Surrogate-model predictions

{"formula": "monoclinic HfO2", "case": "interstitial Cu next to interstitial O", "xc": "surrogate HSE06", "remark": "shallow levels aren't counted", "transition level above valence band (+2/0) [eV]": 1.87}
{"formula": "4H-SiC", "sg": "P63mc", "case": "Na occupying one C site paired with Si at a site normally held by C at nearest-neighbour distance", "xc": "surrogate HSE06", "binding energy in the neutral charge state [eV]": 0.94}